Rough figures, taken from calculations and perturbed at random

approximate HSE06 predicts that a Sc-for-Hf substitution neighboring a Ta-for-Hf substitution in ferroelectric orthorhombic HfO2 (remark: some electrons of Sc_Hf–Ta_Hf(-8) may be the host's own; Sc_Hf–Ta_Hf(-8) may not be converged; some electrons of Ta_Hf(-5) may be the host's own; Ta_Hf(-5) may not be converged) has a binding energy (positive if they attract) (Fermi level at the conduction band's bottom) of -0.83 eV.
approximate HSE06 predicts that a Li-for-Zn substitution neighboring a Mg-for-Zn substitution in monoclinic InGaZnO4 (P2/m) (ordered alloy) has a binding energy (positive if they attract) (Li_Zn(+1) + Mg_Zn(0) → Li_Zn–Mg_Zn(+1)) of -0.23 eV.
approximate HSE06 predicts that a Pd substitutional neighboring an interstitial H atom in Si has a binding energy (positive if they attract) (Pd_Si(-1) + H_i(+1) → Pd_Si–H_i(0)) of 1.59 eV.
approximate HSE06 gives a C-for-Ga substitution neighboring a Si-for-Ga substitution in GaN a binding energy (positive if they attract) (Fermi level at the conduction band's bottom) of 0.38 eV.
approximate HSE06 gives As on Si's site next to interstitial N in 4H-SiC (P63mc) (remark: N_i can rearrange into a lower defect) a binding energy (positive if they attract) (Fermi level at mid-gap) of -0.06 eV.
approximate HSE06 predicts that a C-for-N substitution neighboring a Mg-for-Al substitution in AlN (remark: C_N–Mg_Al(+5) can rearrange into a lower defect; C_N–Mg_Al(+5) may not be converged; C_N(+5) may not be converged) has a binding energy (positive if they attract) (C_N(+5) + Mg_Al(0) → C_N–Mg_Al(+5)) of 3.05 eV.
approximate HSE06 predicts that a Hf-for-Al substitution neighboring a La-for-Al substitution in α-Al2O3 has a binding energy (positive if they attract) (Hf_Al(+1) + La_Al(+1) → Hf_Al–La_Al(+2)) of 0.11 eV.